ML-r2SCAN+rVV10 gives a (10-11) slab of Sb$_2$SiTe in #166 a WF of 4.51 eV.
ML-r²SCAN gives a (102) slab of Y$_2$GeWO$_8$ in #82 an ionization energy of 6.70 eV.
ML-HSE06 gives a vacancy on the nitrogen sublattice (V$_\text{N}$) in titanium(IV) nitride (Ti$_3$N$_4$) in #220 (remark: further charges may be stable) a charge-state transition level (+1/0) referenced to the VBM of 1.22 eV.
ML-r²SCAN predicts that a (100) slab of AlMn$_3$NaO$_8$ in #4 has a surface energy of 0.81 J/m².
ML-r²SCAN predicts that Bi3Mg2As3O14 in R-3m has a formation enthalpy of -1.68 eV/atom.
ML-r2SCAN+U and HSE06 predicts that Ni$_2$In$_3$Al$_2$O$_{11}$ in #15 has a static dielectric constant of 14.9.
ML-HSE06 gives Y8HfN8F2 in R3m an estimated electronic band gap of 0.00 eV.
ML-r²SCAN predicts that the interface between InBi and SiGe(110) has an areal energy density of the interface of 0.65 J/m².